Estimates for ideal, clean interfaces

Q: What does estimated r2SCAN+rVV10 give for Fm-3m GeTe(111) on C2/m AlNbO4(001)?
A: The work of separation is 0.34 J/m².

Q: What does estimated r2SCAN+rVV10 give for an orthorhombic Cr$_{3}$C$_{2}$(001)/anti-ThCr2Si2-type Gd$_{2}$BiO$_{2}$(001) junction?
A: The work of separation is 3.14 J/m².

Q: What does estimated r2SCAN+rVV10 give for a cubic ScS(100)/cubic TiRu(100) junction?
A: The work of separation is 2.71 J/m².

Task: estimate the estimated r2SCAN+rVV10 result for a hexagonal Tc(10-10)/zinc-blende AlSb(100) junction (remark: this method failed a lab check: work of separation).
Answer: work of separation 2.98 J/m²